| compound | method | remark | n-SBH [eV] |
|---|---|---|---|
| single-layer GeS contacted by IrO2(110) | ML-r2SCAN+rVV10 with HSE06 band edges | this method failed a lab check | 1.40 |
| monolayer MoSSe (S side down) on In(101) | ML-r2SCAN+rVV10 with HSE06 band edges | this method failed a lab check | 0.18 |
| single-layer MoTe2 contacted by NbS2 | ML-r2SCAN+rVV10 with HSE06 band edges | this method failed a lab check | 1.41 |
| single-layer MoTe2 contacted by Ti2CCl2 | ML-r2SCAN+rVV10 with HSE06 band edges | this method failed a lab check | 0.96 |
| monolayer HfS2 on Mg(10-10) | ML-r2SCAN+rVV10 with HSE06 band edges | this method failed a lab check | 0.25 |
| single-layer GeSe contacted by Ru(0001) | ML-r2SCAN+rVV10 with HSE06 band edges | this method failed a lab check | 0.81 |
| single-layer antimonene contacted by HfTe2 | ML-r2SCAN+rVV10 with HSE06 band edges | this method failed a lab check | 1.39 |
| single-layer PdS2 contacted by Ir(111) | ML-r2SCAN+rVV10 with HSE06 band edges | this method failed a lab check | 0.75 |
| single-layer MoSi2N4 contacted by TiC(100) | ML-r2SCAN+rVV10 with HSE06 band edges | this method failed a lab check | 0.77 |
| single-layer BiOI contacted by ZrSiTe | ML-r2SCAN+rVV10 with HSE06 band edges | this method failed a lab check | 0.10 |
| monolayer PtS2 on 1T-TaS2 | ML-r2SCAN+rVV10 with HSE06 band edges | this method failed a lab check | 0.96 |
| single-layer InSe contacted by RhTe2 | ML-r2SCAN+rVV10 with HSE06 band edges | this method failed a lab check | 0.86 |
| single-layer PdS2 contacted by PdBi2 | ML-r2SCAN+rVV10 with HSE06 band edges | this method failed a lab check | 0.40 |
| single-layer SnSe2 contacted by Pt(100) | ML-r2SCAN+rVV10 with HSE06 band edges | this method failed a lab check | 0.16 |
| monolayer MoSi2N4 on Ga(010) | ML-r2SCAN+rVV10 with HSE06 band edges | this method failed a lab check | 0.79 |
| single-layer HfSe2 contacted by Mg(0001) | ML-r2SCAN+rVV10 with HSE06 band edges | this method failed a lab check | 0.19 |
| single-layer InSe contacted by Ca2N | ML-r2SCAN+rVV10 with HSE06 band edges | this method failed a lab check | 0.37 |
| monolayer MoSe2 on CuZn(110) | ML-r2SCAN+rVV10 with HSE06 band edges | this method failed a lab check | 0.58 |
| single-layer TiS3 contacted by Cu(110) | ML-r2SCAN+rVV10 with HSE06 band edges | this method failed a lab check | 0.20 |
| single-layer Bi2Te3 contacted by TaN(100) | ML-r2SCAN+rVV10 with HSE06 band edges | this method failed a lab check | -0.89 |
| monolayer TiS3 on Al(111) | ML-r2SCAN+rVV10 with HSE06 band edges | this method failed a lab check | 0.16 |
| single-layer α-In2Se3 (tetrahedral In down) contacted by PdBi2 | ML-r2SCAN+rVV10 with HSE06 band edges | this method failed a lab check | 0.13 |
| single-layer HfS2 contacted by Ir(100) | ML-r2SCAN+rVV10 with HSE06 band edges | this method failed a lab check | 0.67 |
| single-layer HfSe2 contacted by Au(111) | ML-r2SCAN+rVV10 with HSE06 band edges | this method failed a lab check | 0.25 |
| single-layer GeS contacted by IrTe2 | ML-r2SCAN+rVV10 with HSE06 band edges | this method failed a lab check | 1.69 |
| single-layer BiOBr contacted by Sn(100) | ML-r2SCAN+rVV10 with HSE06 band edges | this method failed a lab check | -0.33 |
| monolayer antimonene on Zr(0001) | ML-r2SCAN+rVV10 with HSE06 band edges | this method failed a lab check | 0.86 |
| monolayer ZrS2 on As(0001) | ML-r2SCAN+rVV10 with HSE06 band edges | this method failed a lab check | 0.26 |
| single-layer GeS contacted by Ag(100) | ML-r2SCAN+rVV10 with HSE06 band edges | this method failed a lab check | 0.78 |
| single-layer ZrSe3 contacted by Zn(10-10) | ML-r2SCAN+rVV10 with HSE06 band edges | this method failed a lab check | 0.38 |
| single-layer PdS2 contacted by Td-MoTe2 | ML-r2SCAN+rVV10 with HSE06 band edges | this method failed a lab check | 0.85 |
| single-layer WSSe (Se side down) contacted by TiTe2 | ML-r2SCAN+rVV10 with HSE06 band edges | this method failed a lab check | 1.63 |